Rough figures, taken from calculations and perturbed at random

4H-SiC, Va_{Si}–Al_{Si} complex
functional: approximate HSE06 hybrid DFT
remark: Al_Si–v_Si can rearrange into a lower defect
charge-state transition level (2-/3-) under the CBM: 0.47 eV

hexagonal BN, C_{B}–C_{B} complex
functional: approximate HSE06 hybrid DFT
association energy (> 0 is attractive) for Fermi energy at mid-gap: -0.8 eV

alpha-Al₂O₃, Mg_{Al}–C_{Al} complex
functional: approximate HSE06 hybrid DFT
association energy (> 0 is attractive) for Fermi energy at mid-gap: 0.98 eV

wurtzite GaN (P63mc), C on Ga's site next to Sc on Ga's site
functional: approximate HSE06 hybrid DFT
association energy (> 0 is attractive) for C_{Ga}⁺ + Sc_{Ga}⁰ ⇌ (C_{Ga}–Sc_{Ga})⁺: 0.52 eV

ordered Hf₀.₅Zr₀.₅O₂ (Pc), Si_{Hf}–C_{O} complex, modeled as an ordered alloy
functional: approximate HSE06 hybrid DFT
remark: some electrons of Si_Hf(-2) may be the host's own
association energy (> 0 is attractive) for Fermi energy at the conduction band edge: 0 eV

C-type Sc₂O₃, Zr_{Sc}–Mg_{Sc} complex
functional: approximate HSE06 hybrid DFT
charge-state transition level (0/2-) referenced to the VBM: 5.84 eV

α-quartz SiO₂, Sᵢ diffusion, neutral charge state
functional: approximate HSE06 hybrid DFT
barrier to migration in the [0 0 1] direction: 0.65 eV

zinc-blende CdTe, Va_{Te}–Va_{Te} complex
functional: approximate HSE06 hybrid DFT
association energy (> 0 is attractive) for Va_{Te}⁰ + Va_{Te}⁰ ⇌ (Va_{Te}–Va_{Te})⁰: -0.13 eV

HfO₂ (Pca2₁), Hᵢ–N_{O} complex
functional: approximate HSE06 hybrid DFT
charge-state transition level (0/2-) referenced to the VBM: 4.91 eV

beta-Si₃N₄, Si_{N}–Ge_{Si} complex
functional: approximate HSE06 hybrid DFT
remark: Ge_Si–Si_N can rearrange into a lower defect
charge-state transition level (3+/2+) referenced to the VBM: 1.25 eV

2H-MoS₂ (P6₃/mmc), Va_{S}–P_{S} complex
functional: approximate HSE06 hybrid DFT
remark: P_S–v_S(-3) has its parts in two layers
association energy (> 0 is attractive) for P_{S}⁻ + Va_{S}²⁻ ⇌ (P_{S}–Va_{S})³⁻: 0.25 eV

cubic In₂O₃, Sn_{In}–Mo_{In} complex
functional: approximate HSE06 hybrid DFT
association energy (> 0 is attractive) for Fermi energy at the conduction band edge: -0.4 eV

m-ZrO₂, Y_{Zr}–F_{O} complex
functional: approximate HSE06 hybrid DFT
association energy (> 0 is attractive) for F_{O}⁰ + Y_{Zr}⁻ ⇌ (F_{O}–Y_{Zr})⁻: 0.51 eV

MgO (Fm-3m), N on O's site next to Ti on Mg's site
functional: approximate HSE06 hybrid DFT
association energy (> 0 is attractive) for Fermi energy at mid-gap: 2.51 eV

wurtzite AlN, Hfᵢ diffusion, 2+ charge state
functional: approximate r2SCAN meta-GGA
barrier to migration along the (0 0 1) plane: 2.16 eV

InGaZnO4 (P2/m), F on O's site next to Sn on In's site, an ordered alloy
functional: approximate HSE06 hybrid DFT
association energy (> 0 is attractive) for neutral pair from neutral constituents: -0.79 eV